ML estimates for materials that may not exist:

Mg₂BrCl₃ (No. 166), Sc_Mg defect / ML-r2SCAN+rVV10 with HSE06 band edges (remark: further charges may be stable) / (+/0) charge transition level above the VBM: 4.2 eV
Sr₂Al₂SiO₇ (No. 113), Vac_O defect / ML-DD-RSH-CAM (remark: further charges may be stable) / (+/0) charge transition level above the VBM: 4.9 eV
YCuTeS (No. 14), Zr_Y defect / ML-HSE (remark: further charges may be stable) / (+/0) charge transition level above the VBM: 0.9 eV
Ce₂N₂Se (No. 164), Ce_N defect / ML-HSE (remark: further charges may be stable) / (+/0) charge transition level above the VBM: 1.4 eV
Ba₃Si₂As₄ (No. 15), Ge_As defect / ML-DD-RSH-CAM (remark: further charges may be stable) / (+/0) charge transition level above the VBM: 0.3 eV
PdSeO₃ (No. 12), F_O defect / ML-r2SCAN+rVV10 with HSE06 band edges (remark: further charges may be stable) / (+/0) charge transition level above the VBM: 1.2 eV
Sn₃TeSe₂ (No. 14), Se_Sn defect / ML-HSE (remark: further charges may be stable) / (+/0) charge transition level above the VBM: 0.0 eV
Ag₂Al₂Se₃O (No. 5), Se_Al defect / ML-r2SCAN with HSE06 band edges (remark: further charges may be stable) / (+/0) charge transition level above the VBM: 0.7 eV
Li5NbO5 (P-1), interstitial Li / ML-r2SCAN with HSE06 band edges (remark: further charges may be stable) / (+/0) charge transition level above the VBM: 4.3 eV
InGa₃P₄ (No. 215), Gaᵢ defect / ML-r2SCAN with HSE06 band edges (remark: further charges may be stable) / (+/0) charge transition level above the VBM: 2.1 eV
YTe2 (C2/m), Te vacancy / ML-r2SCAN+rVV10 with HSE06 band edges (remark: further charges may be stable) / (+/0) charge transition level above the VBM: 0.2 eV
Ge2ON2 (Cmc21), Sb on Ge's site / ML-r2SCAN with HSE06 band edges (remark: further charges may be stable) / (+/0) charge transition level above the VBM: 3.3 eV
MgCrO₄ (No. 88), C_O defect / ML-r2SCAN with HSE06 band edges (remark: further charges may be stable) / (+/0) charge transition level above the VBM: 2.7 eV
SbO(VO4) (P212121), W on Sb's site / ML-r2SCAN with HSE06 band edges (remark: further charges may be stable) / (+/0) charge transition level above the VBM: 3.1 eV
NaCuZrS₃ (No. 63), Mn_Zr defect / ML-HSE (remark: further charges may be stable) / (+/0) charge transition level above the VBM: 0.0 eV
Li₂O₂ (No. 12), F_O defect / ML-r2SCAN with HSE06 band edges (remark: further charges may be stable) / (+/0) charge transition level above the VBM: 1.0 eV
Sc₂S₃ (No. 12), P_S defect / ML-HSE (remark: further charges may be stable) / (+/0) charge transition level above the VBM: 0.5 eV
Ba₂NbN₃ (No. 15), O_N defect / ML-HSE (remark: further charges may be stable) / (+/0) charge transition level above the VBM: 2.7 eV
K₃VO₃Se (No. 11), F_Se defect / ML-HSE (remark: further charges may be stable) / (+/0) charge transition level above the VBM: 2.6 eV
monoclinic Li₃BN₂, Y_Li defect / ML-r2SCAN with HSE06 band edges (remark: further charges may be stable) / (+/0) charge transition level above the VBM: 3.5 eV
SiC (No. 186), Al_Si defect / ML-HSE (remark: further charges may be stable) / (+/0) charge transition level above the VBM: 0.0 eV
ZnO (No. 186), Tm_Zn defect / ML-DD-RSH-CAM (remark: further charges may be stable; 4f levels left out) / (+/0) charge transition level above the VBM: 3.8 eV
Mg₂ZnSe₂S (No. 36), F_Se defect / ML-r2SCAN with HSE06 band edges (remark: further charges may be stable) / (+/0) charge transition level above the VBM: 2.8 eV
PbZnP₂O₇ (No. 14), Pᵢ defect / ML-HSE (remark: further charges may be stable) / (+/0) charge transition level above the VBM: 3.8 eV